Estimated by a model fitted to DFT

ML-predicted r²SCAN+rVV10 run on R-3m BaNiF6(11-20) on Pnma SnSe(100) finished: work per unit area to separate the interface into two free surfaces = 0.79 J m⁻²
ML-predicted r²SCAN+rVV10 run on TiSi2 (010) (Fddd)/orthorhombic NdBO3 (100) (remark: this method failed a lab check: work of separation) finished: work per unit area to separate the interface into two free surfaces = 1.31 J m⁻²
ML-predicted r²SCAN+rVV10 run on cubic ZrRu (110)/cubic GaN (110) (remark: this method failed a lab check: work of separation) finished: work per unit area to separate the interface into two free surfaces = 3.86 J m⁻²
ML-predicted r²SCAN+rVV10 run on rhombohedral Y2C (0001)/TiO2 (100) (P4_2/mnm) (remark: this method failed a lab check: work of separation) finished: work per unit area to separate the interface into two free surfaces = 2.53 J m⁻²
ML-predicted r²SCAN+rVV10 run on tetragonal In (101)/tetragonal MnO2 (101) (remark: this method failed a lab check: work of separation) finished: work per unit area to separate the interface into two free surfaces = 1.62 J m⁻²
ML-predicted r²SCAN+rVV10 run on Pb (111)/WO2 (111) (remark: this method has passed no lab check, and failed one on pairs that react) finished: reversible work per unit area to separate the interface into two free surfaces = 0.76 J m⁻²
ML-predicted r²SCAN+rVV10 run on cubic Au (110)/orthorhombic TiSi (110) finished: work per unit area to separate the interface into two free surfaces = 2.81 J m⁻²
ML-predicted r²SCAN+rVV10 run on orthorhombic BaCu2S2 (100)/cubic CaSe (100) finished: work per unit area to separate the interface into two free surfaces = 0.99 J m⁻²